ML-r²SCAN gives the Au3In/Cd2SeTe(001) metal-semiconductor junction an interface energy per unit area of 0.37 J m⁻².

ML-r²SCAN gives the Mo2C/ZnO(10-10) metal-semiconductor junction an interface energy per unit area of 1.68 J m⁻².

ML-r²SCAN gives the AuZn/InAlAs2(001) metal-semiconductor junction an interface energy per unit area of 0.60 J m⁻².

ML-r²SCAN predicts that the Ni3Sn4/H-terminated diamond(100) metal-semiconductor junction has an interface energy per unit area of 1.00 J m⁻².

ML-r²SCAN gives the PdSn4/BAs(110) metal-semiconductor junction an interface energy per unit area of 1.03 J m⁻².

ML-r²SCAN predicts that the Ti3Pt5/CdSe(10-10) metal-semiconductor junction has an interface energy per unit area of 0.86 J m⁻².

ML-r²SCAN predicts that the NbPt2/InAs(100) metal-semiconductor junction has an interface energy per unit area of 1.06 J m⁻².

ML-r²SCAN predicts that the TaIr/β-Ga2O3(010) metal-semiconductor junction has an interface energy per unit area of 1.28 J m⁻².